Estimates for ideal, clean interfaces

When CoSi(100) on a SiO2(001) (I-42d) substrate is calculated with ML-r2SCAN+rVV10 (remark: this method failed a lab check: work of separation), the ideal work of separation is 1.54 J/m². We ran ML-r2SCAN+rVV10 on Cd(10-11) on a HgIn(10-14) substrate and found that its ideal work of separation is 1.18 J/m². When Ni3Ge(111) on a PdHg(110) substrate is calculated with ML-r2SCAN+rVV10, the ideal work of separation is 2.68 J/m². We ran ML-r2SCAN+rVV10 on Bi(0001) on an YB2(11-20) substrate and found that its ideal work of separation is 1.27 J/m². When Au(100) on a TbHg(110) substrate is calculated with ML-r2SCAN+rVV10, the ideal work of separation is 2.75 J/m². We ran ML-r2SCAN+rVV10 on P6/mmm YCu5(10-10) on R-3m RbHoSe2(11-20) (remark: this method failed a lab check: work of separation) and found that its ideal work of separation is 1.36 J/m². When YPtSb(110) on a HfSe3(001) substrate is calculated with ML-r2SCAN+rVV10, the ideal work of separation is 0.98 J/m². We ran ML-r2SCAN+rVV10 on MgB2(10-11) on a NiGe(101) substrate and found that its ideal work of separation is 2.6 J/m². We ran ML-r2SCAN+rVV10 on Hf2Si(001) on a CrO2(100) substrate and found that its ideal work of separation is 4.19 J/m². When Pt(110) on a NbSe3(001) substrate is calculated with ML-r2SCAN+rVV10, the ideal work of separation is 2.05 J/m². We ran ML-r2SCAN+rVV10 on Pt2Si(101) on a MoGe2(001) substrate and found that its ideal work of separation is 2.96 J/m². When Rh(111) on Nb2C(01−12) (anti-CdI2 structure) is calculated with ML-r2SCAN+rVV10 (remark: this method has passed no lab check, and failed one on pairs that react), the ideal work of separation is 4.47 J/m². When Pm-3m BaMoO3(111) on P4132 Ta3Al2C(100) is calculated with ML-r2SCAN+rVV10, the ideal work of separation is 3.17 J/m². When monoclinic MoO2(10-1) on a NbGa3(101) substrate is calculated with ML-r2SCAN+rVV10, the ideal work of separation is 2.53 J/m². When a film of Rh(001) on spinel-type MgAl2O4(001) is calculated with ML-r2SCAN+rVV10 (remark: this method failed a lab check: a work of adhesion's change between two substrates), the ideal work of separation is 1.21 J/m². When a film of Li(110) on ζ-Fe2N-type W2C(101) is calculated with ML-r2SCAN+rVV10 (remark: this method has passed no lab check, and failed one on pairs that react), the ideal work of separation is 2.58 J/m².